Compound & Symmetry & Functional & Result \\
\hline
CsMnI3 & Pm-3m & ML-HSE06 & high-frequency dielectric constant ε$_{∞}$ 4.11 \\
K$_{8}$HI$_{4}$Br$_{3}$ & R$\bar{3}$m, No. 166 & ML-r²SCAN & high-frequency dielectric constant ε$_{∞}$ 2.62 \\
Y$_{3}$BO$_{3}$N$_{2}$ & Pmmm, No. 47 & ML-r2SCANh & high-frequency dielectric constant ε$_{∞}$ 4.18 \\
CoTaNbO6 & P42nm & ML-r2SCAN+U and HSE06 & high-frequency dielectric constant ε$_{∞}$ 5.12 \\
BaBeSi$_{4}$O$_{10}$ & I$\bar{4}$m2, No. 119 & ML-HSE06 & high-frequency dielectric constant ε$_{∞}$ 2.41 \\
Sr$_{2}$GeMoH$_{8}$O$_{11}$ & P$\bar{1}$, No. 2 & ML-HSE06 & high-frequency dielectric constant ε$_{∞}$ 2.79 \\
BaCa$_{5}$O$_{6}$ & Fdd2, No. 43 & ML-HSE06 & high-frequency dielectric constant ε$_{∞}$ 3.44 \\
BaCa5Se6 & C2/m & ML-HSE06 & high-frequency dielectric constant ε$_{∞}$ 4.94 \\
CoAl$_{5}$O$_{8}$ & F$\bar{4}$3m, No. 216 & ML-HSE06 & high-frequency dielectric constant ε$_{∞}$ 3.29 \\
CdZn$_{4}$Se$_{5}$ & P3m1, No. 156 & ML-HSE06 & high-frequency dielectric constant ε$_{∞}$ 5.97 \\
RbZn(HSeO3)2Cl & P2/c & ML-r²SCAN & high-frequency dielectric constant ε$_{∞}$ 2.82 \\
Li$_{2}$AgSb & F$\bar{4}$3m, No. 216 & ML-r²SCAN & high-frequency dielectric constant ε$_{∞}$ 15.9 \\
CaCd7Zn8Se8S8 & P1 & ML-HSE06 & high-frequency dielectric constant ε$_{∞}$ 5.51 \\
BiW$_{2}$Se$_{4}$Br$_{3}$ & P312, No. 149 & ML-r²SCAN & high-frequency dielectric constant ε$_{∞}$ (r2SCAN) 8.2 \\
NbNiTaO6 & P42nm & ML-r2SCAN+U and HSE06 & high-frequency dielectric constant ε$_{∞}$ 5.09 \\
La$_{6}$SeO$_{12}$ & R$\bar{3}$m, No. 166 & ML-HSE06 & high-frequency dielectric constant ε$_{∞}$ 3.99 \\